# A fitted model's guesses for known or invented materials (not first-principles results)

crystal, symmetry, case, functional, ionisation energy [eV]
tristrontium aluminate, I4/mmm, "(001) facet, from the bulk band edges", ML-DFT-HSE06, 4.5
Ba2FFeO3, P4/nmm, "(001) facet, from the bulk band edges", ML-r²SCAN+U, 3.6
O6Ra4Zr, R-3c, "(01-12) facet, from the bulk band edges", ML-DFT-HSE06, 3.1
GaKMg2S4, I-42m, "(211) facet, from the bulk band edges", ML-DFT-r2SCAN, 6.1
MgBe3TeSe3, Pmn21, "(110) surface, from the bulk band edges", ML-DFT-HSE06, 6.2
K2LiAs3O9, Pn-3, "(110) surface, from the bulk band edges", ML-DFT-r2SCAN, 6.9
Ba2O7Ta2, Cmc21, "(100) facet, from the bulk band edges", ML-DFT-r2SCAN, 5.4
silver bromide, P42/ncm, "(001) facet, from the bulk band edges", ML-DFT-HSE06, 6.6
thallium calcium bromide, Pnma, "(010) facet, from the bulk band edges", ML-DFT-HSE06, 6.9
Cs2BaSiO4, Cmce, "(110) surface, from the bulk band edges", ML-DFT-r2SCAN, 3.4
Gd3NbS7, Cmcm, "(011) surface, from the bulk band edges", ML-DFT-HSE06, 6.3
Mg2MoO5, Cmcm, "(001) facet, from the bulk band edges", ML-DFT-r2SCAN, 7.5